Learned estimates of DFT results for real and hypothetical materials (not first-principles results).

When a Hf₀.₇Al₀.₃O₁.₈₅/GaN gate stack is calculated with ML-r2SCAN with hybrid band edges (remark: a learned potential made the glass; this method failed a lab check), the conduction band discontinuity (barrier for electrons) is 2.11 eV.

We ran ML-r2SCAN with hybrid band edges, after melting in r2SCAN on a Zr₀.₄Hf₀.₆O₂/InGaAs₂ gate stack (remark: this method failed a lab check) and found that its conduction band discontinuity (barrier for electrons) is 2.62 eV.

When a Hf₀.₄Si₀.₆O₂/Ge₇Sn gate stack is calculated with ML-r2SCAN with hybrid band edges (remark: a learned potential made the glass; this method failed a lab check), the conduction band discontinuity (barrier for electrons) is 3.98 eV.

We ran ML-r2SCAN with hybrid band edges on a B₀.₈Dy₀.₂O₁.₅/GaN gate stack (remark: a learned potential made the glass; this method failed a lab check; 4f levels left out) and found that its conduction band discontinuity (barrier for electrons) is 3.79 eV.

We ran ML-r2SCAN with hybrid band edges on a MgTiSe₃/In₂AsP gate stack (remark: a learned potential made the glass; this method failed a lab check) and found that its conduction band discontinuity (barrier for electrons) is 1.61 eV.

When a Sr₀.₇Er₀.₃O₁.₁₅/GaN gate stack is calculated with ML-r2SCAN with hybrid band edges (remark: a learned potential made the glass; this method failed a lab check; 4f levels left out), the conduction band discontinuity (barrier for electrons) is 1.22 eV.

When amorphous La0.9Ga0.1O1.5 on 4H-SiC is calculated with ML-r2SCAN with hybrid band edges (remark: a learned potential made the glass; this method failed a lab check), the conduction band discontinuity (barrier for electrons) is 0.17 eV.

When a La₀.₆B₀.₄O₁.₅/4H-SiC gate stack is calculated with ML-r2SCAN with hybrid band edges (remark: a learned potential made the glass; this method failed a lab check), the conduction band discontinuity (barrier for electrons) is 1.08 eV.

We ran ML-r2SCAN with hybrid band edges on a GaDyO₃/4H-SiC gate stack (remark: a learned potential made the glass; this method failed a lab check; 4f levels left out) and found that its conduction band discontinuity (barrier for electrons) is -0.29 eV.

We ran ML-r2SCAN with hybrid band edges on an Y₀.₅Sm₀.₅O₁.₀₉N₀.₂₇/GaN gate stack (remark: a learned potential made the glass; this method failed a lab check; 4f levels left out) and found that its conduction band discontinuity (barrier for electrons) is 0.95 eV.

We ran ML-r2SCAN with hybrid band edges on a Zr₀.₉B₀.₁O₁.₉₅/SiGe₃ gate stack (remark: a learned potential made the glass; this method failed a lab check) and found that its conduction band discontinuity (barrier for electrons) is 1.84 eV.

We ran ML-r2SCAN with hybrid band edges on a P₀.₉Zr₀.₁O₂.₄₅/monolayer MoTe₂ gate stack (remark: a learned potential made the glass; this method failed a lab check) and found that its conduction band discontinuity (barrier for electrons) is 1.94 eV.

We ran ML-r2SCAN with hybrid band edges on a B₀.₉Zn₀.₁O₁.₄₅/GaN gate stack (remark: a learned potential made the glass; this method failed a lab check) and found that its conduction band discontinuity (barrier for electrons) is 4.13 eV.

When amorphous Al0.7B0.3O0.6N0.6 on GaN is calculated with ML-r2SCAN with hybrid band edges (remark: a learned potential made the glass; this method failed a lab check), the conduction band discontinuity (barrier for electrons) is 2.46 eV.

When amorphous Be0.5Hf0.5O0.91N0.39 on GaN is calculated with ML-r2SCAN with hybrid band edges (remark: a learned potential made the glass; this method failed a lab check), the conduction band discontinuity (barrier for electrons) is 1.49 eV.

When amorphous Al0.9Mg0.1O1.45 on 4H-SiC is calculated with ML-r2SCAN with hybrid band edges (remark: a learned potential made the glass; this method failed a lab check), the conduction band discontinuity (barrier for electrons) is 0.89 eV.